These calculated values have been blurred a little, so none is exact.

Approximate r²SCAN (VASP, relaxed) | P-doped a-Pt0.50Si0.50/Si contact sample 2 (dopant on Si site 1, layer 1, coordination: 2 Pt + 2 Si) | change in electron Schottky barrier height | -0.13 eV
Going by approximate r²SCAN+rVV10 with HSE06 band edges, the Ev(Dy2O2Te) - Ev(AgInO2) for the tetragonal Dy2O2Te(101)/rhombohedral AgInO2(11-20) heterojunction (remark: 4f levels left out) should be 1.1 eV.
Using approximate r2SCAN meta-GGA, we find that the upper limit on E_mig for 3D diffusion for interstitial iron (Fe_i) diffusion in bulk 2H-Se2W (P63/mmc, No. 194, neutral charge state, unpaired electrons: 2) is 1.1 eV.
Our approximate r²SCAN (VASP, unrelaxed, k points: 3, spin orbit: False) estimate of the change in electron Schottky barrier height for Sb replacing Si in atomic plane 1 of the interface between amorphous Ti0.50Si0.50 and Si (site 2, coordinated to 1 Ti and 4 Si, wide sample 9) is -0.05 eV.
With exchange and correlation described by approximate HSE06 hybrid DFT, the metastable charge-state transition level (-4/-3) referenced to the VBM for the vacancy–titanium complex (V_Hf–Ti_Hf) in hafnon (HfO4Si) (remark: Ti_Hf–v_Hf(-4) may not be converged) is 1.6 eV.
Approximate r²SCAN+rVV10 with HSE06 band edges | SnO on HfS2 (remark: this method failed a lab check: barrier for holes) | Ev(HfS2) - Ev(SnO) | -0.69 eV
Question: For Li on Al's site next to Y on Al's site in wurtzite AlN (P63mc), what is the metastable charge-state transition level (-1/0) referenced to the VBM in approximate PBE0? Answer: about 1.43 eV.
In this work, the upper limit on E_mig for 3D diffusion for Ga migration by the interstitial mechanism in HfSiO4 (I41/amd, zircon-type, charge +1) at the approximate r2SCAN meta-GGA level is about 2.03 eV.
Checked the approximate HSE06 hybrid DFT Eb (positive if bound) for neutral defects for the iron–aluminum complex (Fe_Ga–Al_Ga) in alpha-GaN and got -0.3 eV.
With the approximate r2SCAN meta-GGA functional, the highest saddle-point energy for solute jumps for V_Mg-mediated Sn_Mg diffusion in rocksalt MgO (Fm-3m, No. 225, neutral charge state) works out to 2.88 eV.
Approximate r2SCAN meta-GGA energy barrier for three-dimensional migration for V_Al-mediated Sn_Al diffusion in fcc Al (Fm-3m, No. 225): about 1.28 eV.
Modelling the cubic FeCo(110)/cubic MgAl2O4(110) interface (remark: this method failed a lab check: a barrier's change between two metals on one substrate) with approximate r²SCAN+rVV10 with HSE06 band edges, one finds that the Schottky barrier height for electrons is about 3.3 eV.
The approximate r²SCAN with hybrid band edges result for the conduction band discontinuity (In0.6Zn0.4O1.3 relative to GaN) of a-In0.6Zn0.4O1.3 on a GaN substrate (remark: a learned potential made the glass; this method failed a lab check: barrier for electrons) is -1.80 eV.
The segregation energy E_seg from the bulk obtained with approximate r²SCAN (VASP, relaxed) for the In impurity occupying Si site 1 in the amorphous Ti0.50Si0.50 contact film on Si (sample 3, neighbouring atoms: 4 Ti and 3 Si) is -0.51 eV.
